* Sr2TiO4(001)–TiAl(101) interface: ML-r²SCAN+rVV10 with HSE06 band edges electron barrier -0.24 eV
* BaSrTi2O6(100) [perovskite (110)] on top of hexagonal MoTe2(0001): ML-r²SCAN+rVV10 (remark: this method failed a lab check) work of separation 0.38 J/m²
* hexagonal Ag2 Sc6 Sm5 Y5 in P6_3/mcm: ML-r²SCAN plasma frequency 1.57 eV
* Re(10-10) on top of AlGaAs2(001) [zincblende (100)]: ML-r²SCAN+rVV10 (remark: this method failed a lab check) work of separation 2.58 J/m²
* monoclinic Ge1 Sc4 Se1 Te2 in P2_1/c, (010) surface: ML-r²SCAN surface energy 0.58 J/m2
* Ge4As2Te7(0001) contacted by hexagonal YSi2(10-10): ML-r²SCAN+rVV10 with HSE06 band edges (remark: this method failed a lab check) electron barrier 0.10 eV
* Ba2GdNpO6 in Fm-3m: ML-r²SCAN electron effective mass 13.9 m_e
* TiAl(101) on C(111) (diamond structure): ML-r²SCAN+rVV10 (remark: this method failed a lab check) work of separation 2.14 J/m²